triclinic Ce3BeCd3F20 (space group No. 2), vacancy on the F sublattice; ML-DD-RSH-CAM (remark: further charges may be stable); trap level E_t − E_v (0/1−) 6.75 eV
rhombohedral Te2Mo2RuSe2 (space group No. 155), As-on-Mo substitution; ML-r²SCAN with HSE06 band edges (remark: further charges may be stable); trap level E_t − E_v (0/1−) 0.51 eV
tetragonal zinc silicon phosphide (space group No. 122), As-on-Si substitution; ML-HSE06 (remark: further charges may be stable); trap level E_t − E_v (0/1−) 1.94 eV
tetragonal NaK3GeO4 (space group No. 88), Se-on-O substitution; ML-r²SCAN with HSE06 band edges (remark: further charges may be stable); trap level E_t − E_v (0/1−) 4.92 eV
SrGa2Ti2O8 (space group P21/c), Ga on Ti's site; ML-HSE06 (remark: further charges may be stable); trap level E_t − E_v (0/1−) 1.39 eV
monoclinic rubidium tantalate (space group No. 12), N-on-O substitution; ML-r²SCAN with HSE06 band edges (remark: further charges may be stable); trap level E_t − E_v (0/1−) 1.97 eV
tetragonal diarsenic pentoxide, Mo-on-As substitution; ML-HSE06 (remark: further charges may be stable); trap level E_t − E_v (0/1−) 3.61 eV
tetragonal BaGe2P2 (space group No. 105), vacancy on the Ba sublattice; ML-HSE06 (remark: further charges may be stable); trap level E_t − E_v (0/1−) 0.00 eV
SbTe2IO12 (space group P-1), I vacancy; ML-r²SCAN with HSE06 band edges (remark: further charges may be stable); trap level E_t − E_v (0/1−) 1.98 eV
monoclinic Ba3Al2P4 (space group No. 15), O-on-Al substitution; ML-HSE06 (remark: further charges may be stable); trap level E_t − E_v (0/1−) 0.85 eV
rhombohedral ordered CdTe0.75Se0.25 (space group No. 160), Al-on-Se substitution; ML-HSE06 (remark: further charges may be stable); trap level E_t − E_v (0/1−) 0.86 eV
tetragonal BaSr3Sb2O (space group No. 107), vacancy on the Ba sublattice; ML-r²SCAN+rVV10 with HSE06 band edges (remark: further charges may be stable); trap level E_t − E_v (0/1−) 0.00 eV
LaTaO4 (space group P2/c), Ta on La's site; ML-DD-RSH-CAM (remark: further charges may be stable); trap level E_t − E_v (0/1−) 5.90 eV
half-Heusler TbPtSb, Si-on-Sb substitution; ML-HSE06 (remark: further charges may be stable; 4f levels left out); trap level E_t − E_v (0/1−) 0.00 eV
rhombohedral SrAg2SiSe4 (space group No. 160), N-on-Se substitution; ML-r²SCAN+rVV10 with HSE06 band edges (remark: further charges may be stable); trap level E_t − E_v (0/1−) 0.00 eV
trigonal cesium scandium molybdate (space group No. 164), Mg-on-Sc substitution; ML-r²SCAN with HSE06 band edges (remark: further charges may be stable); trap level E_t − E_v (0/1−) 1.36 eV
cubic TbNiSb (space group No. 216), vacancy on the Ni sublattice; ML-HSE06 (remark: further charges may be stable; 4f levels left out); trap level E_t − E_v (0/1−) 0.12 eV
rhombohedral magnesium carbonate (space group No. 167), F-on-O substitution; ML-r²SCAN with HSE06 band edges (remark: further charges may be stable); trap level E_t − E_v (0/1−) 5.05 eV
monoclinic Tl2GeSe3 (space group No. 11), Tl antisite on the Se site; ML-DD-RSH-CAM (remark: further charges may be stable); trap level E_t − E_v (0/1−) 1.03 eV
tetragonal Zn3CaS4 (space group No. 121), S antisite on the Zn site; ML-HSE06 (remark: further charges may be stable); trap level E_t − E_v (0/1−) 1.84 eV
rhombohedral ordered Mg0.2Cd0.8Te (space group No. 160), Cr-on-Mg substitution; ML-r²SCAN+rVV10 with HSE06 band edges (remark: further charges may be stable); trap level E_t − E_v (0/1−) 1.40 eV
orthorhombic dithallium tritelluride (space group No. 62), Sb-on-Te substitution; ML-DD-RSH-CAM (remark: further charges may be stable); trap level E_t − E_v (0/1−) 0.11 eV
tetragonal AgIn2AsSe2 (space group No. 119), Ag antisite on the In site; ML-HSE06 (remark: further charges may be stable); trap level E_t − E_v (0/1−) 0.19 eV
monoclinic CdCa5O6 (space group No. 12), Co-on-Ca substitution; ML-r²SCAN with HSE06 band edges (remark: further charges may be stable); trap level E_t − E_v (0/1−) 3.84 eV
rhombohedral Zn3In2Se6 (space group No. 146), Li-on-Zn substitution; ML-HSE06 (remark: further charges may be stable); trap level E_t − E_v (0/1−) 0.37 eV
orthorhombic BeGeO2 (space group No. 33), native Ge interstitial; ML-HSE06 (remark: further charges may be stable); trap level E_t − E_v (0/1−) 2.54 eV
monoclinic Hg2Ge2AsP3 (space group No. 5), Sr-on-Hg substitution; ML-HSE06 (remark: further charges may be stable); trap level E_t − E_v (0/1−) 0.89 eV
monoclinic LuBi3O6 (space group No. 7), Zr-on-Lu substitution; ML-r²SCAN with HSE06 band edges (remark: further charges may be stable); trap level E_t − E_v (0/1−) 2.95 eV
tetragonal ZnCaO2 (space group No. 122), Rh-on-Ca substitution; ML-r²SCAN with HSE06 band edges (remark: further charges may be stable); trap level E_t − E_v (0/1−) 3.16 eV
SrHfF6 (space group Cmme), F vacancy; ML-DD-RSH-CAM (remark: further charges may be stable); trap level E_t − E_v (0/1−) 9.34 eV
monoclinic Y3BiO3 (space group No. 12), Bi antisite on the O site; ML-r²SCAN with HSE06 band edges (remark: further charges may be stable); trap level E_t − E_v (0/1−) 0.00 eV
monoclinic Ba3Al6W2N12 (space group No. 15), Ba antisite on the Al site; ML-HSE06 (remark: further charges may be stable); trap level E_t − E_v (0/1−) 1.13 eV